# Learned estimates of DFT results for materials that may not exist (not simulated directly)

an ML model of the study of a defect (r2SCAN, against HSE06's band edges) run on Cu2SeSiTe2 (space group Cmc21), point defect Ni_Cu (remark: further charges may be stable) finished: defect's formation energy in mid-gap, under the growth that favours it = 1.00 eV